Values estimated by a neural network for real and hypothetical materials (not calculations)

GaRhNiNb (C2, no. 5) by ML-r2SCAN meta-GGA => plasma frequency 1.81 eV
Ir4CuV2ScC2 (Cm, no. 8) by ML-r2SCAN meta-GGA => plasma frequency 3.09 eV
CuSc2Si (Pmc21, no. 26) by ML-r2SCAN meta-GGA => plasma frequency 2.41 eV
Ga2Au3Pt4 (C2/m, no. 12) by ML-r2SCAN meta-GGA => plasma frequency 5.80 eV
Sc6Sb2PSe3 (C2/m, no. 12) by ML-r2SCAN+rVV10 => plasma frequency 3.27 eV
CrPtRu4Si2 (R-3m) by ML-r2SCAN meta-GGA => plasma frequency 3.03 eV
Ag3PtZn (I-4m2, no. 119) by ML-r2SCAN meta-GGA => plasma frequency 6.95 eV
V2Zn12CrAg6Pd3 (Pnma) by ML-r2SCAN meta-GGA => plasma frequency 3.18 eV
Sn3Au3Al (Pmmn, no. 59) by ML-r2SCAN meta-GGA => plasma frequency 5.48 eV
In5RuSc6 (Cmmm, no. 65) by ML-r2SCAN meta-GGA => plasma frequency 2.53 eV
Pd2Ag2LaSr (P-3m1, no. 164) by ML-r2SCAN meta-GGA => plasma frequency 3.84 eV
La19Mg15Zn8Cu7 (Immm) by ML-r2SCAN meta-GGA => plasma frequency 1.89 eV
Mn3Ca4Ge (P4/mmm, no. 123) by ML-r2SCAN meta-GGA => plasma frequency 2.66 eV
Pt3Zn3Al16Y3La3 (P-6m2, no. 187) by ML-r2SCAN meta-GGA => plasma frequency 3.04 eV
GaCo4Fe7 (P4/mmm, no. 123) by ML-r2SCAN meta-GGA => plasma frequency 5.42 eV
Ti5HfC6 (C2/m, no. 12) by ML-r2SCAN meta-GGA => plasma frequency 3.79 eV
SnGa3Sr2 (P42mc, no. 105) by ML-r2SCAN meta-GGA => plasma frequency 3.03 eV
Rh6Sn3Ti2Zr (Fmm2, no. 42) by ML-r2SCAN meta-GGA => plasma frequency 2.51 eV
GaZn3Ba2Ge4 (P-4m2, no. 115) by ML-r2SCAN meta-GGA => plasma frequency 4.72 eV
In9Sc2Ba (P4/mmm, no. 123) by ML-r2SCAN meta-GGA => plasma frequency 4.98 eV
CaLa3Mn8 (R3m) by ML-r2SCAN meta-GGA => plasma frequency 1.70 eV
RuSn2Ca4 (Pm-3m, no. 221) by ML-r2SCAN meta-GGA => plasma frequency 3.32 eV
Y2Ni3P4Pt3 (Cmcm, no. 63) by ML-r2SCAN meta-GGA => plasma frequency 3.09 eV
Ir3Ni5 (P1, no. 1) by ML-r2SCAN meta-GGA => plasma frequency 3.61 eV